HgTe2 (I4/mcm) | ML-r2SCAN+rVV10 and r2SCAN | hole polaron binding energy 4.8 meV
Cu4MgZnSn2S8 (P-42m) | ML-DFT-r2SCAN | hole polaron binding energy 16.8 meV
BeK₂SiS₄ (Cmmm, orthorhombic) | ML-r2SCAN+rVV10 and r2SCAN | hole polaron binding energy 112 meV
Sc₂CaTe₄ (Pnma, orthorhombic) | ML-r2SCAN+rVV10 and r2SCAN | hole polaron binding energy 21.0 meV
lithium orthoniobate (Li₃NbO₄) (C2/m, monoclinic) | ML-DFT-r2SCAN | hole polaron binding energy 368 meV
MoY₂Sr₂O₈ (C2, monoclinic) | ML-DFT-r2SCAN | hole polaron binding energy 360 meV
HgLiN (F4̄3m, cubic) | ML-DFT-r2SCAN | hole polaron binding energy 30 meV
NaCa5Mn5CdS14 (P2) | ML-DFT-r2SCAN | hole polaron binding energy 68 meV